Estimates from a network trained on simulations (not simulated directly).

ML-r2SCAN+U run on FeCoCa6O8 (No. 65) finished: largest spin moment within a sphere = 3.58 μB
ML-r²SCAN run on BeCo2Fe3 (No. 123) finished: largest spin moment within a sphere = 2.86 μB
ML-r²SCAN run on Co6AuW (No. 25) finished: largest spin moment within a sphere = 1.89 μB
ML-r2SCAN+U run on NbNi3O6 (No. 5) finished: largest spin moment within a sphere = 1.74 μB
ML-r²SCAN run on SrCa2ZrIr2O12 (I-4m2) finished: largest spin moment within a sphere = 0.72 μB
ML-r²SCAN run on Cr7Si4Ag7Rh15 (No. 47) finished: largest spin moment within a sphere = 3.02 μB
ML-r²SCAN run on IrCoNb2 (No. 119) finished: largest spin moment within a sphere = 1.35 μB
ML-r2SCAN+rVV10 run on C10H6MgN4NiS4 (P42/mmc) finished: largest spin moment within a sphere = 1.06 μB
ML-r2SCAN+U+rVV10 run on NaInNpBr6 (P-31c) finished: largest spin moment within a sphere = 3.15 μB
ML-r2SCAN+U+rVV10 run on FeKBr4 (No. 52) finished: largest spin moment within a sphere = 3.96 μB
ML-r2SCAN+rVV10 run on Ni3MoAs3 (No. 1) finished: largest spin moment within a sphere = 0.53 μB
ML-r²SCAN run on Cu3P5Al (No. 14) finished: largest spin moment within a sphere = 0.41 μB
ML-r²SCAN run on VMo2Ni9 (P4/mmm) finished: largest spin moment within a sphere = 0.97 μB
ML-r2SCAN+U run on Sn2Co6In3Hf2Sm9O32 (No. 8) (remark: 4f moments left out) finished: largest spin moment within a sphere = 2.54 μB
ML-r²SCAN run on La3Co4Al2 (C2/m) finished: largest spin moment within a sphere = 1.49 μB
ML-r²SCAN run on Gd4Si2Cl3 (No. 62) finished: largest spin moment within a sphere = 7.15 μB
ML-r²SCAN run on Pd9RuFe2 (No. 123) finished: largest spin moment within a sphere = 3.53 μB
ML-r²SCAN run on Ru2NiIn12La2Sr4 (No. 38) finished: largest spin moment within a sphere = 0.55 μB
ML-r²SCAN run on Ir3AlGd2 (No. 65) finished: largest spin moment within a sphere = 7.08 μB
ML-r2SCAN+U run on InVMn3NaF11 (No. 2) finished: largest spin moment within a sphere = 4.24 μB
ML-r²SCAN run on PtPdFeV2Nb2 (No. 123) finished: largest spin moment within a sphere = 2.17 μB
ML-r²SCAN run on Cu3Co13Lu3Ba2B7 (No. 5) finished: largest spin moment within a sphere = 1.20 μB
ML-r²SCAN run on AgBi4Ir4S7 (P-1) finished: largest spin moment within a sphere = 0.28 μB
ML-r2SCAN+U run on Cu3Ba4SiO9 (No. 223) finished: largest spin moment within a sphere = 0.55 μB
ML-r²SCAN run on FeSi4As6IrW6 (P1) finished: largest spin moment within a sphere = 1.74 μB
ML-r2SCAN+rVV10 run on AuNiCa2 (No. 160) finished: largest spin moment within a sphere = 0.19 μB
ML-r²SCAN run on SnCo2MoN (No. 123) finished: largest spin moment within a sphere = 1.12 μB
ML-r2SCAN+U run on LiCuMn2O6 (Cm) finished: largest spin moment within a sphere = 2.61 μB
ML-r2SCAN+U run on MnScSb2O8 (No. 11) finished: largest spin moment within a sphere = 3.38 μB
ML-r²SCAN run on RuGdSb (No. 62) finished: largest spin moment within a sphere = 7.11 μB
ML-r2SCAN+rVV10 run on NpBi2Cs2S6 (No. 12) finished: largest spin moment within a sphere = 2.90 μB
ML-r2SCAN+U run on CrYTeO6 (No. 163) finished: largest spin moment within a sphere = 2.44 μB